Crystal & Space group & Method & Remark & ω$_{max}$(Γ) [cm-1] \\
\hline
Fe2S3 & Pbcn & ML-r2SCAN+U & without LO-TO splitting & 389 \\